Estimated by a model fitted to DFT

Crystal	Method	Remark	Work of separation [J/m²]
rhombohedral Al4C3(0001)/orthorhombic SrZnO2(100) interface	ML-r2SCAN+rVV10	-	1.11
Cu3Au(111)/BiOCl(001)	ML-r2SCAN+rVV10	this method failed a lab check: a work of adhesion's change between two substrates	0.51
β-Co(111)/t-ZrO2(101) interface	ML-r2SCAN+rVV10	this method failed a lab check: work of separation	1.44
tetragonal PdS(001)/tetragonal Ba2ZrO4(001) interface	ML-r2SCAN+rVV10	-	1.1
tetragonal MgSiAs2(101)/cubic KZnF3(110) interface	ML-r2SCAN+rVV10	-	0.94
monoclinic LaNbO4(22-1)/tetragonal Ag2BaGeS4(100) interface	ML-r2SCAN+rVV10	-	1
Cu3Au-type NbIr3(111)/CsCl-type VTc(100) interface	ML-r2SCAN+rVV10	-	5.35
hexagonal Mg(0001)/rhombohedral Sr3P2O8(0001) interface	ML-r2SCAN+rVV10	this method failed a lab check: work of separation	0.38
cubic ScAl3(111)/orthorhombic Cu3Ge(100) interface	ML-r2SCAN+rVV10	-	2.56
P63/mmc La(0001) on Pm-3m Sc3InN(110)	ML-r2SCAN+rVV10	-	1.91
B35 CoSn(10-10)/cubic ThN(100) interface	ML-r2SCAN+rVV10	-	2.26
cubic RuTe2(100)/tetragonal HgCdTe2(112) [zincblende (110)] interface	ML-r2SCAN+rVV10	-	0.69